ML estimates for materials that may not exist (not simulated directly):

With ML-r²SCAN with HSE06 band edges, we obtain for a HfN contact on SiGe (110) (remark: this method failed a lab check) an electron barrier of 0.8 eV.

Calculations on Sr2SnS4 (010) [Ama2] covered by CuBr (110) [F-43m] with ML-r²SCAN+rVV10 (remark: this method failed a lab check) yield a work of separation of 0.6 J/m².

With ML-r²SCAN, we obtain for Bi8Cs2Se13(20-1) (C2/m) an ionization potential of 4.8 eV.

Calculations on LuNbO4 (110) [C2/c] covered by NaMgAs (001) [P4/nmm], coincidence cell 3 with ML-r²SCAN+rVV10 (remark: this method failed a lab check) yield a work of separation of 0.9 J/m².